Please note that all values here are machine-learned estimates of the indicated method's results, not actual calculations or measurements. Some random noise has been added.

The predicted neutral complex binding energy for Ag substituting for W as a nearest neighbour of a single Sc adatom in 1L-WS2, using ML-predicted HSE, is 5.63 eV.
We consider the Cr_Ge–C_Ge center in germanium, for which the ML-predicted HSE binding energy for neutral defects (isolated defects minus complex) is 0.86 eV.
The ML-predicted r²SCAN result for the minimum segregation energy (interface minus semiconductor interior, at the most favourable site) of the B-on-Si substitution at the interface of barium monogermanide on silicon(111) (remark: an idealized interface) is -0.9 eV.
Question: For the trimolybdenum silicide/silicon(111) interface with substitutional As on the Si site (remark: an idealized interface), what is the segregation energy (final minus initial energy as the dopant leaves the semiconductor interior for the best interface site) in ML-predicted r²SCAN? Answer: about -0.6 eV.
The trap binding energy (last interstitial only, all species neutral, positive if trapped) for an extra Cu atom between lattice sites attached to the vacancy-dopant cluster P3V in diamond-cubic germanium (Fd-3m), according to ML-predicted HSE, is 3.5 eV.
